Properties predicted by machine learning.

A (10-14)-oriented surface of barium cadmium selenide BaCdSe2 [R-3m, no. 166] was studied in ML-r2SCAN+rVV10, where its ionisation energy equals 4.66 eV.

Im-3m Ta(110) on Fm-3m NaCl(100) was studied in ML-r2SCAN+rVV10 with HSE06 band edges (remark: this method failed a lab check), where its electron Schottky barrier equals 1.70 eV.